Machine-learning estimates (not simulated directly).

1. calcium sulfite in Pnma, orthorhombic, paired O-on-S and S-on-O antisites, charge: 0: ML-DFT (r2SCAN) swap energy ΔE_swap for two nearby atoms 6.72 eV
2. ZrMnSb (zirconium manganese antimonide) in P4/nmm, tetragonal, paired Zr-on-Mn and Mn-on-Zr antisites, charge: 0: ML-DFT (r2SCAN) swap energy ΔE_swap for two nearby atoms 1.37 eV
3. ordered Ti0.875Hf0.125C in Pma2, orthorhombic, paired Hf-on-Ti and Ti-on-Hf antisites, charge: 0: ML-DFT (r2SCAN) swap energy ΔE_swap for two nearby atoms -0.05 eV
4. AuCoB4 in Pbam, B and Co on each other's sites, charge: 0: ML-DFT (r2SCAN) swap energy ΔE_swap for two nearby atoms 2.73 eV
5. barium iridate in Cmcm, orthorhombic, paired Ba-on-Ir and Ir-on-Ba antisites, charge: 0: ML-DFT (r2SCAN) swap energy ΔE_swap for two nearby atoms 6.08 eV
6. CaRhN in P4/nmm, Ca and Rh on each other's sites, charge: 0: ML-DFT (r2SCAN) swap energy ΔE_swap for two nearby atoms 3.91 eV
7. Li3Ag(NO3)4 in R32, rhombohedral, paired N-on-Li and Li-on-N antisites, charge: 0: ML-DFT (r2SCAN) swap energy ΔE_swap for two nearby atoms 3.40 eV
8. Mg2In2SeS4 in P-3m1, Mg and Se on each other's sites, charge: 0: ML-r²SCAN+rVV10 swap energy ΔE_swap for two nearby atoms 3.57 eV
9. La2Pd2Sb (lanthanum palladium antimonide) in P4/mbm, tetragonal, paired Sb-on-La and La-on-Sb antisites, charge: 0: ML-DFT (r2SCAN) swap energy ΔE_swap for two nearby atoms 3.12 eV
10. intermetallic Ti2Au3 in Cmcm, orthorhombic, paired Au-on-Ti and Ti-on-Au antisites, charge: 0: ML-DFT (r2SCAN) swap energy ΔE_swap for two nearby atoms 1.34 eV
11. CaMg5O6 (calcium magnesium oxide) in C2/m, monoclinic, paired Ca-on-Mg and Mg-on-Ca antisites, charge: 0: ML-DFT (r2SCAN) swap energy ΔE_swap for two nearby atoms 0.26 eV
12. Ra2BiTaO6 (radium bismuth tantalum oxide) in C2/m, monoclinic, paired Bi-on-Ta and Ta-on-Bi antisites, charge: 0: ML-DFT (r2SCAN) swap energy ΔE_swap for two nearby atoms 0.98 eV
13. In7Ga6SbP14 in R3, rhombohedral, paired In-on-Ga and Ga-on-In antisites, charge: 0: ML-DFT (r2SCAN) swap energy ΔE_swap for two nearby atoms -0.32 eV
14. RaSrAl4O8 in Imm2, Al and Sr on each other's sites, charge: 0: ML-DFT (r2SCAN) swap energy ΔE_swap for two nearby atoms 5.09 eV
15. Ta20C19 (tantalum carbide) in C2/m, monoclinic, paired Ta-on-C and C-on-Ta antisites, charge: 0: ML-DFT (r2SCAN) swap energy ΔE_swap for two nearby atoms 8.77 eV
16. intermetallic Ta2WTc in Fm-3m, cubic, paired W-on-Ta and Ta-on-W antisites, charge: 0: ML-DFT (r2SCAN) swap energy ΔE_swap for two nearby atoms 0.32 eV